Machine-learning estimates, not calculations

MnGa(001)/ZrS(001) | ML-estimated r²SCAN+rVV10 | work of separation: 1.76 J/m²
Ti2N(110)/hexagonal GaN(10-10) | ML-estimated r²SCAN+rVV10 (remark: this method failed a lab check: work of separation) | work of separation: 3.02 J/m²